Within ML-HSE06 + spin-orbit coupling, Ga₀.₂₅In₀.₇₅As/CdSe, strained to In₀.₈₇₅Al₀.₁₂₅As (001) (remark: this method failed a lab check) is found to have a valence band offset Ev(In₀.₇₅Ga₀.₂₅As) − Ev(CdSe) of 0.78 eV.

Within ML-HSE06 + spin-orbit coupling, In0.5625Ga0.4375As/GaSb on GaAs(001) (remark: this method failed a lab check) is found to have a valence band offset Ev(In₀.₅₆₂₅Ga₀.₄₃₇₅As) − Ev(GaSb) of -0.92 eV.